{"formula": "cadmium in nickel at 900 K", "xc": "ML-r²SCAN", "free energy of solute segregation to grain boundaries [eV]": -0.72}